Estimates, from a fitted model

compound | ML-estimated band gap [eV]
Fd3̄m MnTm₀.₂₁Al₁.₇₉O₄: 4.95
Cs2PtI2Br2: 1.73
Na4Be3As3ClO12: 5.33
Li₂CdGa₂SnSe₇: 2.19
Ce₀.₄₅La₂.₅₅OsO₇: 1.16
SrCa₃Sn₄O₁₂: 4.46
RbYSi₂O₆: 6.75
CePbClO₂: 2.64